Ag1 B1 O4 Zn2 (space group Pmn2$_{1}$, orthorhombic) by ML-r2SCAN+rVV10 → shear modulus 48 GPa
amorphous Ba/Mg-doped SiO$_{2}$ (11 cation % Ba and 4 cation % Mg) by ML-r2SCAN (remark: a learned potential made the glass) → E$_{form}$ -3.0 eV per atom
In4As3P (space group Pmm2), Zr on In's site by ML-r2SCAN+rVV10 with HSE06 band edges (remark: further charges may be stable) → E(0/+) - E$_{VBM}$ 0.6 eV
BaSnF₆ (space group R3̄m), V_F by ML-HSE06 (remark: further charges may be stable) → E(-/0) - E$_{VBM}$ 5.6 eV
amorphous Al$_{2}$Hf$_{2}$O$_{7}$/InAs by ML-r2SCAN with hybrid band edges (remark: a learned potential made the glass; this method failed a lab check) → electron barrier height 3.6 eV
SrZnSF (space group R3), O on F's site by ML-HSE06 (remark: further charges may be stable) → E(-/0) - E$_{VBM}$ 0.2 eV
Mo1 Ni1 O6 Ti1 (space group Pna2$_{1}$, orthorhombic) by ML-r2SCAN+U → bulk modulus K 177 GPa
Ca3 O4 Zn1 (space group Cmmm, orthorhombic) by ML-r2SCAN → shear modulus 67 GPa
amorphous Si13Ge87 by an ML model of a learned potential → density 4.7 g cm⁻³
H2 S3 Tl1 (space group P$\bar{1}$, triclinic) by ML-r2SCAN → bulk modulus K 12 GPa
Al1 C1 N1 Si1 (space group Pna2$_{1}$, orthorhombic) by ML-HSE06+D3 → predicted band gap E$_{g}$ 4.5 eV
Al1 P3 Sr3 (space group Cmce, orthorhombic), O$_{P}$, in the growth that favours it most by ML-r2SCAN+rVV10 with HSE06 band edges (remark: further charges may be stable) → defect formation energy E^f for a mid-gap Fermi level 0.8 eV